Machine-learning estimates (not calculations):

According to ML-DFT-r2SCAN, the TaRh₃/6H-SiC(000-1) contact has an interfacial energy σ of 1.00 J/m².
At the ML-DFT-r2SCAN level, the PdAs₂/F-terminated diamond(111) contact shows an interfacial energy σ of -4.46 J/m².
At the ML-DFT-r2SCAN level, ZrC on ZnSe(110) shows an interfacial energy σ of 0.10 J/m².
According to ML-DFT-r2SCAN, Ni3Ga on Si(111), with segregated Ca has an interfacial energy σ of -0.34 J/m².
At the ML-DFT-r2SCAN level, FeGe on BAs(001) shows an interfacial energy σ of 1.46 J/m².
At the ML-DFT-r2SCAN level, TiIr3 on InGaAs2(001) shows an interfacial energy σ of 0.95 J/m².
According to ML-DFT-r2SCAN, the Pt₂Sn₃/GaN(10-10) contact has an interfacial energy σ of 1.53 J/m².
According to ML-DFT-r2SCAN, the Au₅Sn/CdSe(000-1) contact has an interfacial energy σ of 0.24 J/m².
At the ML-DFT-r2SCAN level, the Pt₂Ga₃/InGaP₂(001) contact shows an interfacial energy σ of 0.80 J/m².
At the ML-DFT-r2SCAN level, the AuGa₂/c-BN(110) contact shows an interfacial energy σ of 3.56 J/m².
At the ML-DFT-r2SCAN level, the Zr/Ge(110) contact shows an interfacial energy σ of -1.96 J/m².
At the ML-DFT-r2SCAN level, the Mo₃Si/AlN(0001) contact shows an interfacial energy σ of 2.63 J/m².
At the ML-DFT-r2SCAN level, the Sc₃CoC₄/β-Ga₂O₃(-201) contact shows an interfacial energy σ of -3.94 J/m².
At the ML-DFT-r2SCAN level, the LaPt₅/ZnTe(110) contact shows an interfacial energy σ of 0.42 J/m².
At the ML-DFT-r2SCAN level, the Ti₂AlN/O-terminated diamond(110) contact shows an interfacial energy σ of -5.81 J/m².
At the ML-DFT-r2SCAN level, the WB₂/H-terminated diamond(110) contact shows an interfacial energy σ of 1.55 J/m².